These calculated values have been blurred a little, so none is exact.

The lowest total energy found for defects 4.27 Å apart minus that of the nearest pair in the +1 charge state for the vacancy-Y pair (Vac_{O}–Y_{Ti}) in anatase titanium dioxide (remark: Y_Ti–v_O(+1) is lower with its parts further apart), according to approximate r²SCAN, is -0.6 eV.
The value we adopt for the approximate r2SCAN (Ansatz, unrelaxed) ΔΦBn of the As-for-Si substitution at plane 1, site 1 (4-fold coordinated by Si) in a-Ti0.33Si0.67-on-Si contact sample 2 is -0.3 eV.
Question: For a Lu2O3 (110)/CsBr (110) junction, what is the VBO (film − the substrate) in approximate r2SCAN+rVV10 with HSE06 band edges? Answer: 0.05 eV.
Property: CBO (top layer − the bottom layer); system: a vertical Sb2Te2Se/MoS2 heterostructure of monolayers; approximate r2SCAN+rVV10 with HSE06 band edges value: -0.37 eV.
The approximate HSE06 prediction for the complex binding energy (neutral defects, positive if bound) of the S-Be pair (S_{N}–Be_{Al}) in w-aluminum nitride is 5.64 eV.
With approximate r²SCAN, the (-/2-) thermodynamic transition level above the valence band edge for the vacancy-Al pair (Vac_{O}–Al_{La}) in A-lanthanum oxide is about 4.2 eV.
Property: Q (diffusion); system: Au migration by the vacancy mechanism in Ag (Fm-3m, fcc, on Ag's site, paired with a vacancy of Ag); approximate r²SCAN value: about 1.5 eV.
The (2+/+) thermodynamic transition level above the valence band edge that approximate PBE0 assigns to the F-O pair (F_{i}–O_{F}) in cubic calcium fluoride (remark: O_F–F_i(+2) has rearranged away from the named sites; O_F–F_i(+1) has rearranged away from the named sites) is 1.05 eV.
In approximate r²SCAN, the solute–vacancy binding energy Eb (Eb > 0 for attraction) associated with migration of the Nb_{Ir}–Vac_{Ir} pair in fcc iridium (Fm-3m) is -0.12 eV.
Based on approximate r²SCAN, the average segregation energy per defect for a Σ3(111) grain boundary in Ir with N at interstitial site 2 is estimated at -1.8 eV.
Estimated segregation energy relative to bulk germanium for tin substituted for germanium or silicon at the interface of Ge grown on Si(111) (impurity sheet density 0.65×10¹⁴ cm⁻²) (approximate r²SCAN): -0.17 eV.
For the Sn-Ga pair (Sn_{Zn}–Ga_{Zn}) in wurtzite zinc oxide (P63mc), approximate HSE06 gives the metastable (2+/+) thermodynamic transition level below the conduction band edge as about 0.53 eV.
The entry for Co (0001) on top of LiF (001) (rock salt type) (remark: this method failed a lab check: a work of adhesion's change between two substrates) records the approximate r2SCAN+rVV10 work of separation (WoS) as about 0.31 J/m².
Note on the TiGe2 (001)/Ca2ZnN2 (001) interface (remark: this method failed a lab check: work of separation): work of interfacial separation with approximate r2SCAN+rVV10 is about 1.4 J/m².
